Values estimated by a neural network for possibly hypothetical materials (not calculations).

When Mg4GeN4 (P-1) is calculated with ML-DFT (r2SCAN), the predicted slope of E_g versus the natural logarithm of volume is -4.47 eV.
We ran ML-r²SCAN+rVV10 on Ba9Be3Al2P10 (Cc) and found that its predicted slope of E_g versus the natural logarithm of volume is 1.40 eV.
When Zn4B6O12Te (I-43m) is calculated with ML-DFT (r2SCAN), the predicted slope of E_g versus the natural logarithm of volume is -7.97 eV.
When BaPbCr2O5 (Pnma) is calculated with ML-r²SCAN+U, the predicted slope of E_g versus the natural logarithm of volume is 0.94 eV.